Estimates, from a fitted model

La3GaSe5O [Pnma] has an ML-estimated energy gap of 2.21 eV at room temperature.